Throughout this document, values are a machine-learned model's estimates of what the named functional would produce, not calculations or measurements. Some random noise has been added.

The short answer is that the ML-r2SCAN+rVV10 impurity-modified work of separation for CuPd(110) bonded to RuO2(100) (rutile structure) with 9.3 atoms/nm² of H in between (remark: this method has passed no lab check, and failed one on pairs that react) is 1.3 J/m2.
For Ga substituting for Si at the boundary between Si(001) and a film of HfN (rock salt) (remark: an idealized interface), the segregation energy (minimum dopant energy over interface sites minus its energy within the semiconductor) expected from ML-r2SCAN is about -0.7 eV.
The binding energy (cost of moving the two defects far apart, all species neutral) obtained with ML-HSE06 for a pair of adjacent defects in SiGe, ordered as zinc blende (the real alloy is random) comprising W on the Si sublattice and one Sr atom in place of a host Ge atom is 2.3 eV.
ML-r2SCAN puts the segregation energy (dopant energy at the best interface site minus that inside the semiconductor) for the YZn3/Si(110) heterointerface hosting the Al_i defect (remark: an idealized interface) at -1.99 eV.
For a system consisting of ZnWO4(010) (wolframite structure) coated with Sn(100), with 9.9 atoms/nm² of Si at the boundary (remark: not checked against measurements), the ML-r2SCAN interfacial work of separation (both surfaces relaxed, impurity retained by the one that binds it more strongly) is about 0.3 J/m2.
Next is an empty F lattice site and substitutional Cl on the F site on neighbouring sites in CaF2 (Fm-3m), where ML-HSE06 puts the binding energy (drop in energy from two distant neutral defects to one neutral pair) at 0.28 eV.
We report the ML-r2SCAN+rVV10 work of adhesion (energy per area to part the interface into relaxed surfaces, leaving the impurity where the energy is lower) for the Ag(111)-on-N-ended Ta2N(-12-11) (ε-Fe2N structure) interface carrying N impurities at 1.4e15 cm⁻² (remark: this method has passed no lab check, and failed one on pairs that react) as 1.1 J/m2.
Density functional theory with ML-r2SCAN puts the relaxed separation work (lower of the values for leaving the impurity on the film or on the substrate) for an overlayer of CuZn(110) on rhombohedral MoB2-type MoB2(01-12) with N at 1/4 monolayer coverage at the buried interface (remark: not checked against measurements) at about 1.6 J/m².
Here the defect-pair binding energy for a defect pair in silicon with Na occupying one Si site next to substitutional Hf (remark: all defects neutral) is given by ML-HSE06 as 2.5 eV.
The ML-HSE06 data give the defect-pair binding energy (all species neutral, positive for attraction) for Co on the Al sublattice directly beside one Cu atom in an interstitial position in θ-Al2O3 as 1.18 eV.
